ML estimates for known or invented materials (not first-principles results):

According to ML-r2SCAN with HSE06 band edges, CoGa/α-Ga$_{2}$O$_{3}$(0001) (remark: this method failed a lab check) has a φ$_{Bn}$ of 0.97 eV.
At the ML-r2SCAN with HSE06 band edges level, Ta/ZnO(0001) (remark: this method failed a lab check) shows a φ$_{Bn}$ of -0.52 eV.